the AlGaN (6.25% Al)/InAlN (25% In) heterojunction, coherently strained to (0001)-oriented AlN was studied in ML-HSE06 + spin-orbit coupling (remark: this method failed a lab check), where its valence band offset of Al<sub>0.0625</sub>Ga<sub>0.9375</sub>N with respect to In<sub>0.25</sub>Al<sub>0.75</sub>N equals 0.10 eV.

Within ML-HSE06 + spin-orbit coupling, InAs0.75P0.25/Zn0.125Mg0.875S on GaAs(001) (remark: this method failed a lab check) is found to have a valence band offset of InAs<sub>0.75</sub>P<sub>0.25</sub> with respect to Zn<sub>0.125</sub>Mg<sub>0.875</sub>S of 2.51 eV.

Within ML-HSE06 + spin-orbit coupling, the InGaAs (12.5% In)/InPSb (43.75% Sb) heterojunction, coherently strained to (001)-oriented In<sub>0.25</sub>Ga<sub>0.75</sub>As (remark: this method failed a lab check) is found to have a valence band offset of In<sub>0.125</sub>Ga<sub>0.875</sub>As with respect to InP<sub>0.5625</sub>Sb<sub>0.4375</sub> of -0.54 eV.

Within ML-HSE06 + spin-orbit coupling, the GaAs/In<sub>0.25</sub>Al<sub>0.125</sub>Ga<sub>0.625</sub>As heterojunction, coherently strained to (110)-oriented In<sub>0.5625</sub>Ga<sub>0.4375</sub>As (remark: this method failed a lab check) is found to have a valence band offset of GaAs with respect to In<sub>0.25</sub>Al<sub>0.125</sub>Ga<sub>0.625</sub>As of 0.13 eV.

Within ML-HSE06 + spin-orbit coupling, the In<sub>0.375</sub>Al<sub>0.625</sub>As<sub>0.625</sub>P<sub>0.375</sub>/AlAs heterojunction, coherently strained to (001)-oriented GaP (remark: this method failed a lab check) is found to have a valence band offset of In<sub>0.375</sub>Al<sub>0.625</sub>As<sub>0.625</sub>P<sub>0.375</sub> with respect to AlAs of 0.17 eV.

the In<sub>0.125</sub>Al<sub>0.8125</sub>Ga<sub>0.0625</sub>As<sub>0.0625</sub>P<sub>0.9375</sub>/ZnS heterojunction, coherently strained to (001)-oriented GaP was studied in ML-HSE06 + spin-orbit coupling (remark: this method failed a lab check), where its valence band offset of In<sub>0.125</sub>Al<sub>0.8125</sub>Ga<sub>0.0625</sub>As<sub>0.0625</sub>P<sub>0.9375</sub> with respect to ZnS equals 0.81 eV.

the AlAsP (37.5% P)/HgZnSe (56.25% Hg) heterojunction, coherently strained to (001)-oriented GaAs was studied in ML-HSE06 + spin-orbit coupling (remark: this method failed a lab check), where its valence band offset of AlAs<sub>0.625</sub>P<sub>0.375</sub> with respect to Hg<sub>0.5625</sub>Zn<sub>0.4375</sub>Se equals -0.28 eV.

the InGaSb (43.75% In)/AlAsSb (62.5% Sb) heterojunction, coherently strained to (001)-oriented InAs was studied in ML-HSE06 + spin-orbit coupling (remark: this method failed a lab check), where its valence band offset of In<sub>0.4375</sub>Ga<sub>0.5625</sub>Sb with respect to AlAs<sub>0.375</sub>Sb<sub>0.625</sub> equals 0.74 eV.

the InAs/InAs<sub>0.25</sub>P<sub>0.4375</sub>Sb<sub>0.3125</sub> heterojunction, coherently strained to (110)-oriented GaSb was studied in ML-HSE06 + spin-orbit coupling (remark: this method failed a lab check), where its valence band offset of InAs with respect to InAs<sub>0.25</sub>P<sub>0.4375</sub>Sb<sub>0.3125</sub> equals -0.18 eV.

Within ML-HSE06 + spin-orbit coupling, ZnSe0.6875Te0.3125/GaAs on GaAs(001) (remark: this method failed a lab check) is found to have a valence band offset of ZnSe<sub>0.6875</sub>Te<sub>0.3125</sub> with respect to GaAs of -0.33 eV.

the ZnSTe (81.25% Te)/Al<sub>0.875</sub>Ga<sub>0.125</sub>As<sub>0.75</sub>Sb<sub>0.25</sub> heterojunction, coherently strained to (001)-oriented InP was studied in ML-HSE06 + spin-orbit coupling (remark: this method failed a lab check), where its valence band offset of ZnS<sub>0.1875</sub>Te<sub>0.8125</sub> with respect to Al<sub>0.875</sub>Ga<sub>0.125</sub>As<sub>0.75</sub>Sb<sub>0.25</sub> equals -0.06 eV.

Within ML-HSE06 + spin-orbit coupling, Al0.25Ga0.75N/Al0.8125Ga0.1875As on GaN(0001) (remark: this method failed a lab check) is found to have a valence band offset of Al<sub>0.25</sub>Ga<sub>0.75</sub>N with respect to Al<sub>0.8125</sub>Ga<sub>0.1875</sub>As of -0.74 eV.

Within ML-HSE06 + spin-orbit coupling, CdSe0.3125Te0.6875/Cd0.125Mg0.875Se0.4375Te0.5625 on ZnTe(001) (remark: this method failed a lab check) is found to have a valence band offset of CdSe<sub>0.3125</sub>Te<sub>0.6875</sub> with respect to Cd<sub>0.125</sub>Mg<sub>0.875</sub>Se<sub>0.4375</sub>Te<sub>0.5625</sub> of 0.71 eV.

Al0.125Ga0.875As0.8125P0.1875/AlAs0.8125P0.1875 on GaAs0.875P0.125(001) was studied in ML-HSE06 + spin-orbit coupling (remark: this method failed a lab check), where its valence band offset of Al<sub>0.125</sub>Ga<sub>0.875</sub>As<sub>0.8125</sub>P<sub>0.1875</sub> with respect to AlAs<sub>0.8125</sub>P<sub>0.1875</sub> equals 0.52 eV.

Within ML-HSE06 + spin-orbit coupling, the AlAsP (93.75% P)/SiGe (96.875% Ge) heterojunction, coherently strained to (001)-oriented GaAs (remark: this method failed a lab check) is found to have a valence band offset of AlAs<sub>0.0625</sub>P<sub>0.9375</sub> with respect to Si<sub>0.03125</sub>Ge<sub>0.96875</sub> of -1.49 eV.

the AlGaP (62.5% Al)/AlGaAs (43.75% Al) heterojunction, coherently strained to (110)-oriented GaAs was studied in ML-HSE06 + spin-orbit coupling (remark: this method failed a lab check), where its valence band offset of Al<sub>0.625</sub>Ga<sub>0.375</sub>P with respect to Al<sub>0.4375</sub>Ga<sub>0.5625</sub>As equals -0.45 eV.